Estimates, from a fitted model

For each compound: ML-estimated atomic volume [Å³]; ML-estimated characteristic Debye temperature [K]; ML-estimated shear modulus [GPa]; ML-estimated bulk modulus [gigapascals]; ML-estimated enthalpy of formation [eV per atom]
intermetallic Ba5Al3: 40.8 150 10 19.0 -0.19
ytterbium platinum phosphide YbPt4P2: 16.03 213 49 183 -0.88
holmium dysprosium mercury oxide Ho1.4Dy0.6HgO4: 14.61 286 48 128 -2.94
ZrSe1.8S1.2: 22.2 247 25 45.2 -1.42
NdSi2Pt: 18.55 350 65 131 -1.03
AsH8C5SBrO3: 11.94 247 6.8 12.4 -0.36
Ni2H16C4O15S: 8.82 398 16 29.8 -1.03
ZrK8S6O24: 15.50 323 15 25.4 -2.11
MnSi2(PO)2: 15.79 444 40 79 -1.50
copper zirconium telluride Cu2ZrTe3: 24.6 194 23 43.8 -0.61
Ce5Sb3Au: 29.5 190 30 64 -1.12
intermetallic Cd2Ga2Co: 18.17 282 43 86 -0.14
Co8SrP4H28N2O14: 9.26 406 22 39.1 -0.93
rubidium yttrium chloride Rb3YCl6 (#163): 35.0 167 7.3 15.0 -2.43
B2TeIBrO8: 14.90 269 20 27.2 -1.42
intermetallic Hf0.05Zr0.95: 23.2 271 37 93 -0.07
barium praseodymium bismuth oxide Ba2PrBiO6: 16.58 339 53 117 -2.64
WN2Rb2F4 (#2): 18.15 179 11 20.3 -2.11
copper gallium tin selenide CuGaSnSe4: 24.6 227 22 40.1 -0.53
K2CdS2O6: 15.63 304 19 37.5 -1.76
lanthanum gallium bromide La5Ga4Br4 (#140): 27.2 224 26 53 -1.43
ytterbium iron carbide YbFeC2: 11.87 372 68 144 -0.28
GaCaPO: 17.98 423 46 81 -1.86
MoNa3BrO4: 17.52 287 17 32.8 -2.09
SnGe2S2: 22.9 241 20 34.1 -0.33
Ag2Te4PdO14: 13.22 320 39 92 -0.89
yttrium thulium vanadium oxide Y3Tm2V3O15: 13.20 434 54 127 -3.33
barium zinc oxide Ba0.2Zn0.8O: 13.61 374 43 112 -2.03
Co2ScCrAsO3: 11.71 415 64 141 -1.80
F7Li2MgSc: 11.52 515 37 68 -3.76
Pm-3m AlPd0.95Co0.05: 14.04 356 60 162 -0.86
P5S2: 22.7 239 10 13.6 -0.17